Estimates, from a fitted model

As for MnCa₃Si₂O₈, its ML-estimated index of refraction is 1.70. TlBrO₄'s room-temperature ML-estimated refraction index is 1.81.